Machine-learning estimates for materials that may not exist (not first-principles results).

[ML-r²SCAN] Sc₆Se₂Te₃(1 3 0) surface (C2/m): electron work function = 3.09 eV
[ML-r2SCAN+rVV10 with HSE06 band edges] Fm-3m NaI(100) on P63/mmc WS2(0001), fit 2: VBM of NaI relative to WS₂ = -0.66 eV